Estimated by a model fitted to DFT

diamond cubic Si (Fd-3m), Te on Si's site next to interstitial Co
functional: ML-predicted HSE06
remark: shallow levels aren't counted
+2/+1 level below the conduction band minimum: 0.81 eV